Neural-network predictions for materials that may not exist (not first-principles results)

[ML-r2SCAN+rVV10 with HSE06 band edges] AsSbSnZn (space group Cc, no. 9), Sc(Zn) defect (remark: further charges may be stable): (0/-1) thermodynamic transition level above the valence band edge = 0.64 eV
[ML-HSE06] Ba₂MgO₆W (space group Fm-3m, no. 225), Ni(W) defect (remark: further charges may be stable): (0/-1) thermodynamic transition level above the valence band edge = 1.09 eV
[ML-r2SCAN+rVV10 with HSE06 band edges] ordered ZnTe₀.₂Se₀.₈ (space group I-4m2, no. 119), Mg(Zn) defect (remark: further charges may be stable): (0/-1) thermodynamic transition level above the valence band edge = 2.49 eV
[ML-r2SCAN with HSE06 band edges] K2GeF6 (space group P-3m1), Ga on Ge's site (remark: further charges may be stable): (0/-1) thermodynamic transition level above the valence band edge = 3.35 eV
[ML-DD-RSH-CAM] C₂GdLiN₄ (space group P2₁, no. 4), V(N) defect (remark: further charges may be stable): (0/-1) thermodynamic transition level above the valence band edge = 5.01 eV
[ML-r2SCAN+rVV10 with HSE06 band edges] AgInTe₄Zn₂ (space group I-42m, no. 121), Mg(In) defect (remark: further charges may be stable): (0/-1) thermodynamic transition level above the valence band edge = 0.04 eV
[ML-HSE06] Li₅NbO₅ (space group C2/m, no. 12), Cu(Li) defect (remark: further charges may be stable): (0/-1) thermodynamic transition level above the valence band edge = 4.24 eV
[ML-DD-RSH-CAM] Ag2Al2TeS3 (space group C2), Zn on Al's site (remark: further charges may be stable): (0/-1) thermodynamic transition level above the valence band edge = 0.49 eV
[ML-HSE06] LuNbO₄ (space group C2/c, no. 15), Nbᵢ defect (remark: further charges may be stable): (0/-1) thermodynamic transition level above the valence band edge = 4.32 eV
[ML-r2SCAN with HSE06 band edges] AgLa₃Se₇Si (space group P6₃, no. 173), Sb(Se) defect (remark: further charges may be stable): (0/-1) thermodynamic transition level above the valence band edge = 0.99 eV
[ML-HSE06] BaTi2O5 (space group Pnma), Nb on Ti's site (remark: further charges may be stable): (0/-1) thermodynamic transition level above the valence band edge = 4.50 eV
[ML-r2SCAN+rVV10 with HSE06 band edges] AlCd₂LiTe₄ (space group I-42m, no. 121), C(Te) defect (remark: further charges may be stable): (0/-1) thermodynamic transition level above the valence band edge = 0.59 eV
[ML-DD-RSH-CAM] BaHfN₂ (space group P4/nmm, no. 129), K(Ba) defect (remark: further charges may be stable): (0/-1) thermodynamic transition level above the valence band edge = 0.23 eV
[ML-r2SCAN with HSE06 band edges] FePS (space group P2₁/c, no. 14), N(S) defect (remark: further charges may be stable): (0/-1) thermodynamic transition level above the valence band edge = 0.82 eV
[ML-r2SCAN with HSE06 band edges] AgMgO₄V (space group Pnma, no. 62), Hᵢ defect (remark: further charges may be stable): (0/-1) thermodynamic transition level above the valence band edge = 3.57 eV
[ML-r2SCAN with HSE06 band edges] Al₂Au₂CrS₄Se₃V (space group C2, no. 5), Be(Al) defect (remark: further charges may be stable): (0/-1) thermodynamic transition level above the valence band edge = 0.22 eV